Surrogate-model predictions

According to surrogate r2SCAN, interstitial Cu, q = 0 in SiC (4H) has a migration barrier of 1.28 eV.

According to surrogate HSE06, vacancy-assisted Ag on Ge sites (with V_Ge) [0] in Ge (diamond-cubic) has a hopping barrier for long-range diffusion of 0.95 eV.

According to ML-estimated r2SCAN, Cr_Ru + V_Ru complex in hcp Ru has a migration enthalpy of 2.17 eV.

At the surrogate HSE06 level, the interstitial B atom in the +1 charge state in HfO2 (polar orthorhombic) shows a diffusion barrier of 1.12 eV.

At the ML-predicted HSE06 level, the K_B–V_B complex carrying total charge +1 in zinc-blende BAs shows a rate-limiting migration barrier of 3.67 eV.

At the surrogate r2SCAN level, interstitial Ru atoms in charge state 0 in zinc-blende ZnTe shows a migration barrier of 0.86 eV.

According to ML-estimated r2SCAN, F_Ta–V_Ta pair in TaN (space group P-6m2) (WC-type) has a kinetic barrier to long-range diffusion of 3.8 eV.

At the ML-estimated r2SCAN level, interstitial S atoms with charge -2 in GeO2 (space group P3121) (α-quartz) shows a long-range migration barrier of 0.53 eV.

At the ML-HSE06 level, zinc migration by the interstitial mechanism in Si3N4 (space group P63/m) (β-phase, charge +2) shows a migration barrier of 0.05 eV.

According to surrogate r2SCAN, the Hf interstitial [+2] in AlN (wurtzite) has a migration barrier of 2.11 eV.

At the ML-predicted r2SCAN level, interstitial Be diffusion in ZrO2 (space group P42/nmc) (tetragonal, charge +2) shows a migration barrier of 1.17 eV.

According to estimated r2SCAN, migration of interstitial Te in SrTiO3 (space group I4/mcm) (tetragonal, charge +2) has a long-range migration barrier of 1.24 eV.